# Machine-learning estimates for possibly hypothetical materials

ML-r²SCAN with HSE06 band edges gives TaSn2 on ZnS(001) (remark: this method failed a lab check) a Φ<sub>Bp</sub> of 2.0 eV.